* YU2CuSb2Se10 [Pmn2_1]: ML-DFT-r2SCAN bulk modulus 39 GPa